Within ML-r²SCAN, the YB12/CdTe(001) metal-semiconductor junction is found to have an interface energy of 1.64 J/m².

Li4Ti2AsN3 [No. 221] was studied in ML-r²SCAN, where its bulk modulus equals 114 GPa.